A fitted model's guesses for materials that may not exist

BaCaPd [P21/m] | ML-r2SCAN+rVV10 | plasma frequency 2.10 eV
MnO(SO4) [C2/c] | ML-HSE06 | electronic permittivity 5.44
Zr4Ca3NaN8 [R-3m] | ML-PBEsol | phonon-limited resistivity at 300 K 67 μΩ cm
amorphous Al36Se64 | ML-r2SCAN with HSE06's shift (remark: a learned potential made the glass; this method failed a lab check) | estimated Tauc gap 2.65 eV
Ge2SiS6 [Pna21] | ML-DD-r2SCANH with spin-orbit coupling | estimated band gap 3.91 eV
YPt3 in contact with AlAs(001) | ML-r2SCAN | interface energy 0.20 J/m²
interface between crystalline TaZr and a-ZrO2 | ML-r2SCAN (remark: a learned potential made the glass; this method failed a lab check) | effective work function 3.67 eV
HgCa2Sb2 [Cmc21] | ML-r2SCAN+rVV10 | mean electron effective mass 0.230 m_e
NdVO4 (neodymium vanadate) [Cmcm], vanadium monovacancy | ML-r2SCAN with HSE06 band edges (remark: further charges may be stable; 4f levels left out) | transition level above valence band (0/-1) 2.75 eV
Ga2SiS5 (010) [Imm2] | ML-r2SCAN+rVV10 | ionization energy 6.41 eV
Ti3Sb in contact with GaP(001) | ML-r2SCAN | interface energy -0.33 J/m²
RhZn4 [C2/c] | ML-r2SCAN | plasma frequency 4.81 eV
amorphous Si7Te93 | ML-r2SCAN (remark: a learned potential made the glass) | static dielectric constant 32.4
amorphous Ca67Ti22Mo5W6 | ML-r2SCAN (remark: a learned potential made the glass; the modulus is about 15% above a fully relaxed glass's) | Young's modulus 22.3 GPa
LiTaTe2 [P63/mmc] | ML-r2SCAN | mean electron effective mass 0.52 m_e
CdAgAsO4 (111) [P21/c], from the bulk band edges | ML-r2SCAN | ionization energy 6.34 eV
film of a-Al0.8In0.2O1.5 on GaAs | ML-r2SCAN with hybrid band edges (remark: a learned potential made the glass; this method failed a lab check) | electron barrier 0.74 eV
In3LiP2S2 [R3] | ML-r2SCAN | mean electron effective mass 0.180 m_e
RuLuGe2 [Pbam] | ML-r2SCAN | bulk modulus 138 GPa
LaScO3/CaSnO3 on LaScO3(001) | an ML model of a dielectric-dependent hybrid + SOC (remark: this method failed a lab check) | hole barrier from the first layer into the second 0.70 eV
Al0.0625Ga0.9375As0.4375P0.5625/AlAs on GaAs(001) | ML-HSE06 + SOC (remark: this method failed a lab check) | hole barrier from the first layer into the second 0.39 eV
Ag3Sc4LiSe8 (211) [P4/mbm] | ML-r2SCAN | surface energy 0.49 J/m2
HoYK2Te2S2 [R-3m] | ML-HSE06 (remark: 4f levels left out) | estimated band gap 1.97 eV
monolayer SnO on NiSi2(111) | ML-r2SCAN+rVV10 with HSE06 band edges (remark: this method failed a lab check) | electron barrier 1.65 eV